Estimates, from a fitted model

Columns: ML-estimated band gap [eV]; ML-estimated enthalpy of formation from the elements [eV/atom]
Ba3Er2P4S15.94Se0.06 is 3.2 -1.38
Ce0.06Ho0.94N is 1.7 -1.94
Cl4CoTl2 is 3.3 -1.09
Sc3Al3In2O12 is 5.1 -3.23
Cs3Sb1.1Bi0.9Cl9 is 2.8 -1.59
Ag6SiO8Se is 1.7 -0.90
CuGaNd3S7 is 2.4 -1.78
Ba0.99Ca0.01SO4 is 8.0 -2.55
WS0.5O1.5 is 1.6 -1.73
Ba2Mn0.75Co1.25Sb2O is 0.19 -1.19
triclinic ZnBaGe3O8 (P-1) is 4.5 -2.21
KSi2P2.97As0.03 is 1.7 -0.48
AlGe2Bi3Se8 is 0.74 -0.46
Sr3PH3C4N6 is 4.2 -0.63
ZnW0.7Mo0.3O4 is 3.3 -2.07
LaTe5ZnBe2Ag is 1.4 -0.73